Properties predicted by machine learning for possibly hypothetical materials (not first-principles results)

Ag2GeTe2S in Cmc2_1, No. 36, H interstitial (H(i)) by ML-r2SCAN+rVV10, against HSE06's band edges → deepest defect transition level, from the nearer of the VBM and CBM 0.22 eV
GaLa3O6 in Cmc2_1, No. 36 by ML-r2SCAN → single-crystal elastic constant C44 43 GPa
Zn2KRb2F7 in I4/mmm, No. 139 by ML-r2SCAN shifted to the HSE06 gap → zero-frequency electronic birefringence Δn(0) 0.0013
ordered Ba0.5Sr0.5Sc2NiO5 in Immm, No. 71 by ML-r2SCAN → highest polar LO phonon frequency 744 cm⁻¹
Ba3SbO in Pm-3m by ML-r2SCAN+rVV10 → r.m.s. Fermi speed 5.3 ×10⁵ m/s
ZnMoB3 in Cmcm, No. 63 by ML-r2SCAN → product of resistivity and electron mean free path along the least favourable axis 39 ×10⁻¹⁶ Ω m²
Sc3Zr2Ge3 in P63/mcm by ML-r2SCAN → average volume per atom 20 Å³/atom
AlSb in P6_3mc, No. 186, (10-10)-oriented surface by ML-r2SCAN+rVV10 → estimated surface band gap 1.1 eV
Ru8NiCoTi4Y6 in I4mm, No. 107 by ML-r2SCAN → largest atomic magnetic moment 1.5 Bohr magnetons
Sn4Ir in I4/m by ML-r2SCAN → vibrational free energy at 50 K 19 meV per atom
PuTl4O4 in C2/m, No. 12 by ML-r2SCAN+rVV10 shifted to the HSE06 gap → direct absorption onset at α = 1 μm⁻¹ 2.1 eV
MoV14Nb in Cmmm, No. 65 by ML-r2SCAN → total DOS at the Fermi energy calculated with SOC 1.3 per eV per atom